At the ML-r²SCAN+rVV10 with HSE06 band edges level, Ni_{In} in AgZnInSe₃ [Cm] (remark: further charges may be stable) shows a (0/+) CTL above the VBM of 0.0 eV. According to ML-r²SCAN+rVV10, Zn(0001) on NaF(001) (rock salt structure) (remark: this method failed a lab check) has a work of separation of 0.3 J/m2. According to an ML model of a learned potential, amorphous aluminum tantalum yttrium oxide (Al₀.₅₆Ta₀.₂₅Y₀.₁₉O₁.₇₅) has a density ρ of 5.0 g/cm³. At the ML-r²SCAN level, La₂Rh₃PdSn₄ [P-4m2] shows an unscreened plasma frequency of 3.9 eV. At the ML-r²SCAN level, the (102) surface of Cs2H6TeO6Cl2 [P21/c] shows a VBM depth below vacuum of 6.4 eV. At the ML-r²SCAN+rVV10 level, MgGaInSe₄ [I-4] shows a Tr(κL)/3 of the isotopically pure material at 300 K (BTE, r2SCAN functional) of 5 W m⁻¹ K⁻¹. According to ML-r²SCAN with HSE06 band edges, P_{O} in Ta₉VO₂₅ [I-4] (at the chemical potential limit most favorable to the defect) (remark: further charges may be stable) has a formation energy (EF = Eg/2) of 2.4 eV. According to ML-r²SCAN with HSE06 band edges, V_{Ba} in BaTe₃O₈ [C2/c] (remark: further charges may be stable) has a (0/+) CTL above the VBM of 0.8 eV. At the ML-r²SCAN level, Ti₃Si₉Se₈S₁₆ [Cmmm] shows a K0 of 13 GPa. At the ML-r²SCAN+rVV10, quasi-harmonic to first order level, Lu2CaO4 [Fd-3m] shows an average linear CTE at 300 K (r2SCAN) of 6 ×10⁻⁶ K⁻¹. At the ML-r²SCAN on a learned potential's paths level, N vacancy diffusion in Zr₂TiN₄ [Pbam] (ion charge: -3, path: the easiest) shows a migration energy barrier of 1.3 eV. According to ML-r²SCAN, a (100)-oriented YCoAl₂ surface [Cmcm] has a surface energy per unit area of 1.7 J/m2. At the ML-r²SCAN+rVV10 level, a (001)-oriented Ra₂ScTa₃O₁₁ surface [P-1] shows a surface energy per unit area of 0.9 J/m2. According to ML-HSE, Ca₆Ge₅As₂ [Pmmn] has a predicted Eg of 0.0 eV. At the ML-r²SCAN level, a neutral Ag vacancy in Ag4Te5Ir [Pmmn] (Ag-rich) shows an E_form of 0.4 eV. At the ML model of the study of adsorption in HSE06+D4 (starting from r²SCAN's structures) level, a (010)-oriented Y₃RuZn₂ surface [Cmmm] shows a HSE06-D4 adsorption energy of CO of -2.5 eV. At the ML-r²SCAN with HSE06 band edges level, Ca₂N deposited on InAs(100) (remark: this method failed a lab check) shows an n-type barrier height of -0.7 eV. According to ML-r²SCAN, amorphous Ge50Zr16Se22Te12 (remark: a learned potential made the glass) has an ε(0) of 24. According to ML-r²SCAN, amorphous Si-Ti-Mg-O (cation ratio Si:Ti:Mg = 86:7:7) (remark: a learned potential made the glass) has a predicted band gap including tail states of 3.4 eV. At the ML-r²SCAN level, UNiP [Pnma] shows a mean linear CTE at 300 K of 11 ×10⁻⁶ K⁻¹. At the ML-GGA-PBEsol level, VPdAs [Pnma] shows a predicted Eg of 0.0 eV. According to ML-r²SCAN+rVV10, amorphous Cu89Ta11 oxide (remark: a learned potential made the glass) has a density ρ of 6.3 g/cm³. At the ML-HSE06+SOC level, the AlₓGa₁₋ₓSb (x = 0.625)/InₓAl₁₋ₓAs (x = 0.6875) interface grown on InAs(001) (remark: this method failed a lab check) shows a conduction band offset of the second layer with respect to the first layer of -1.0 eV. At the ML-r²SCAN+rVV10 level, amorphous Al79Hf9Zr6La6 oxide (remark: a learned potential made the glass) shows a density ρ of 4.3 g/cm³. According to ML-r²SCAN, RbK₂Yb(PO₄)₂ [P-3m1] has a rigidity modulus of 36 GPa. According to ML-r²SCAN, the (011) surface of Mg6In5Co [Immm] has a vacuum work function of 3.8 eV. According to ML-HSE06+SOC, the InAs₁₋ₓPₓ (x = 0.625)/In₀.₃₇₅Al₀.₃₇₅Ga₀.₂₅As interface grown on GaP(001) (remark: this method failed a lab check) has a valence band offset of the first layer with respect to the second layer of 0.0 eV. At the ML-r²SCAN level, Mn₃Co₆Se₄S₈ [P2/c] shows a rigidity modulus of 36 GPa. At the ML-r²SCAN level, Ca6Y13CS19 [C2/m] shows a K0 of 80 GPa. At the ML-r²SCAN level, Ba₂AuGa₇ [P4mm] shows an E_form of -0.5 eV per atom. According to ML-HSE, Si8Te7SeS32 [Imm2] has a predicted Eg of 2.0 eV. At the ML-HSE level, the (111) face of strontium arsenide (Sr₃As₂) [Ia-3] (from the bulk band edges) shows a VBM depth below vacuum of 3.3 eV.